{"compound": "a-Si29.7Ta6.5O40.2N23.6", "method": "an ML model of a learned potential", "density ρ [g/cm^3]": 3.68}
{"compound": "a-Te-Se-Si-Ge (33 at.% Se, 15 at.% Si and 4 at.% Ge, balance Te)", "method": "an ML model of a learned potential", "density ρ [g/cm^3]": 4.45}
{"compound": "a-S-Sb-Ge (18 at.% Sb and 9 at.% Ge, balance S)", "method": "an ML model of a learned potential", "density ρ [g/cm^3]": 3.11}
{"compound": "amorphous silicon magnesium titanium oxide (Si0.53Mg0.42Ti0.05O1.58)", "method": "an ML model of a learned potential", "density ρ [g/cm^3]": 2.57}
{"compound": "a-Al17.5Ta12.4La10O36.1N24.1", "method": "an ML model of a learned potential", "density ρ [g/cm^3]": 5.86}
{"compound": "amorphous silicon magnesium oxide (Si0.75Mg0.25O1.75)", "method": "an ML model of a learned potential", "density ρ [g/cm^3]": 2.34}
{"compound": "amorphous Al58Si42 oxynitride with 5% N", "method": "an ML model of a learned potential", "density ρ [g/cm^3]": 2.63}
{"compound": "a-Te-S-Sb-Si (13 at.% S, 12 at.% Sb and 5 at.% Si, balance Te)", "method": "an ML model of a learned potential", "density ρ [g/cm^3]": 5.34}
{"compound": "amorphous Mo51Ta49 oxynitride with 29% N", "method": "an ML model of a learned potential", "density ρ [g/cm^3]": 5.88}
{"compound": "a-Ga-Si-As (39 at.% Si and 15 at.% As, balance Ga)", "method": "an ML model of a learned potential", "density ρ [g/cm^3]": 4.29}
{"compound": "amorphous Si16Se55Te29", "method": "an ML model of a learned potential", "density ρ [g/cm^3]": 4.18}
{"compound": "a-S-Ga-Sb (14 at.% Ga and 11 at.% Sb, balance S)", "method": "an ML model of a learned potential", "density ρ [g/cm^3]": 3.03}
{"compound": "a-Al-Ti-O (cation ratio Al:Ti = 94:6)", "method": "an ML model of a learned potential", "density ρ [g/cm^3]": 3.00}
{"compound": "amorphous Pt80La14Mg6 oxide", "method": "an ML model of a learned potential", "density ρ [g/cm^3]": 4.94}
{"compound": "amorphous As50Ge32Se18", "method": "an ML model of a learned potential", "density ρ [g/cm^3]": 4.73}
{"compound": "amorphous Al45Se38Ta17 oxide", "method": "an ML model of a learned potential", "density ρ [g/cm^3]": 4.01}
{"compound": "amorphous Ge21Sb10Te69", "method": "an ML model of a learned potential", "density ρ [g/cm^3]": 5.56}
{"compound": "amorphous Si69Y27Ti4 oxide", "method": "an ML model of a learned potential", "density ρ [g/cm^3]": 3.02}
{"compound": "amorphous Si18Te82", "method": "an ML model of a learned potential", "density ρ [g/cm^3]": 4.97}
{"compound": "amorphous silicon scandium oxide (Si0.52Sc0.48O1.76)", "method": "an ML model of a learned potential", "density ρ [g/cm^3]": 2.92}
{"compound": "amorphous aluminum silicon lanthanum tantalum oxide (Al0.56Si0.19La0.17Ta0.08O1.675)", "method": "an ML model of a learned potential", "density ρ [g/cm^3]": 3.98}
{"compound": "a-Se-Si-As-Ge (27 at.% Si, 14 at.% As and 6 at.% Ge, balance Se)", "method": "an ML model of a learned potential", "density ρ [g/cm^3]": 3.45}
{"compound": "amorphous silicon aluminum yttrium oxide (Si0.63Al0.25Y0.12O1.815)", "method": "an ML model of a learned potential", "density ρ [g/cm^3]": 2.66}
{"compound": "amorphous silicon aluminum tantalum oxide (Si0.62Al0.3Ta0.08O1.89)", "method": "an ML model of a learned potential", "density ρ [g/cm^3]": 2.74}
{"compound": "a-Al24.8Si16.6O35.2N23.4", "method": "an ML model of a learned potential", "density ρ [g/cm^3]": 2.87}
{"compound": "a-Si22.9Al9.6Y7.6O35.9N23.9", "method": "an ML model of a learned potential", "density ρ [g/cm^3]": 3.33}
{"compound": "a-Se-Si-Sb-Ga (19 at.% Si, 18 at.% Sb and 18 at.% Ga, balance Se)", "method": "an ML model of a learned potential", "density ρ [g/cm^3]": 4.42}
{"compound": "a-Te-Ga-Se (18 at.% Ga and 13 at.% Se, balance Te)", "method": "an ML model of a learned potential", "density ρ [g/cm^3]": 5.39}
{"compound": "amorphous As27Sb26Ge13Se24Te10", "method": "an ML model of a learned potential", "density ρ [g/cm^3]": 5.18}
{"compound": "amorphous Sb42Mg33Al25 oxide", "method": "an ML model of a learned potential", "density ρ [g/cm^3]": 3.95}
{"compound": "amorphous Ge17As18Sb65", "method": "an ML model of a learned potential", "density ρ [g/cm^3]": 5.63}
{"compound": "a-Se-As-Sb (17 at.% As and 16 at.% Sb, balance Se)", "method": "an ML model of a learned potential", "density ρ [g/cm^3]": 4.69}